Estimated by a model fitted to DFT

TiRe(100) [Pm-3m] on a CaGeN2(001) [I-42d] substrate / estimated r²SCAN+rVV10 (remark: this method failed a lab check: work of separation) / work of separation: 3.19 J/m²
sodium(100) [Im-3m] on a manganese dioxide (100) [P42/mnm] substrate / estimated r²SCAN+rVV10 (remark: this method failed a lab check: work of separation) / work of separation: 1.7 J/m²
SrAg5(0001) [P6/mmm] on a lead chlorofluoride (001) [P4/nmm] substrate / estimated r²SCAN+rVV10 (remark: this method failed a lab check: work of separation) / work of separation: 0.53 J/m²
zirconium dodecaboride (111) [Fm-3m] on a bismuth(0001) [R-3m] substrate / estimated r²SCAN+rVV10 / work of separation: 1.1 J/m²
cobalt(111) [Fm-3m] on a Zr3Te(101) [I-4] substrate / estimated r²SCAN+rVV10 / work of separation: 3.01 J/m²
Cr3C(010) [Pnma] on a silver aluminum sulfide (101) [I-42d] substrate / estimated r²SCAN+rVV10 (remark: this method failed a lab check: work of separation) / work of separation: 2.83 J/m²
Ba3SnO(110) [Pm-3m] on an AlGaAs2(112) [P-4m2] [zincblende (110)] substrate / estimated r²SCAN+rVV10 (remark: this method failed a lab check: work of separation) / work of separation: 0.96 J/m²
Pa-3 MgSe2(110) on P42/m PdS(110) / estimated r²SCAN+rVV10 / work of separation: 0.73 J/m²
Ta2GaC(0001) [P63/mmc] on an yttrium dihydride (110) [Fm-3m] substrate / estimated r²SCAN+rVV10 / work of separation: 2.07 J/m²
lutetium monosulfide (100) [Fm-3m] on a zirconium dihydride (112) [I4/mmm] substrate / estimated r²SCAN+rVV10 / work of separation: 1.36 J/m²
Ag2ZnSiS4(010) [Pc] on a Cu2CdSiS4(010) [Pmn21] substrate / estimated r²SCAN+rVV10 / work of separation: 0.77 J/m²
lanthanum antimonide (100) [Fm-3m] on a lithium(110) [Im-3m] substrate / estimated r²SCAN+rVV10 / work of separation: 1.06 J/m²
silver subfluoride (10-10) [P-3m1] on an yttrium fluoride (010) [Pnma] substrate / estimated r²SCAN+rVV10 (remark: this method failed a lab check: work of separation) / work of separation: 0.61 J/m²
hafnium diboride (11-20) [P6/mmm] on a tungsten carbide (10-10) [P-6m2] substrate / estimated r²SCAN+rVV10 / work of separation: 4.48 J/m²
LaRu2(111) [Fd-3m] on a BaMg2Sb2(0001) [P-3m1] substrate / estimated r²SCAN+rVV10 (remark: this method failed a lab check: work of separation) / work of separation: 1.91 J/m²
Pm-3m YB6(111) on P63/mmc La(0001) / estimated r²SCAN+rVV10 / work of separation: 2.16 J/m²